Throughout this document, values are a machine-learned model's estimates of what the named functional would produce, not calculations or measurements. Some random noise has been added.

Entry for a single Li adatom paired with Hf occupying one Te site at nearest-neighbour distance in monolayer MoTe2: surrogate HSE06 pair dissociation energy (energy needed to split the neutral pair into isolated neutral defects) = 1.6 eV.
For Ru(0001) on GeO2(0001) (quartz structure) with B at an areal density of 3.6 nm^-2 trapped beneath the film (remark: not checked against measurements), we find the surrogate r2SCAN work of separation (relaxed, with the impurity staying on whichever surface gives the lower energy) to be 0.12 J/m2.
Q: What is the surrogate HSE06 binding energy (energy released when two neutral defects form a neutral pair) for a pair of adjacent defects in monolayer MoTe2 comprising substitutional As on the Mo site and one Pd atom adsorbed on the sheet? A: 2.6 eV.
The table lists the surrogate HSE06 binding energy (drop in energy from two distant neutral defects to one neutral pair) for a single Cd atom replacing C adjacent to the Zn_i defect in diamond as 4.99 eV.
For the Cu interstitial bound to a monovacancy with three Se substituted in its first shell in silicon, we find the surrogate HSE06 interstitial trapping energy (energy before capture minus energy after, neutral charge states throughout) to be 2.15 eV.
In the surrogate HSE06 description of a dopant-vacancy complex of composition In3V in Si with an extra Cr atom between lattice sites attached, the sequential binding energy (energy with which the preformed neutral cluster holds one further neutral interstitial) is about 2.10 eV.
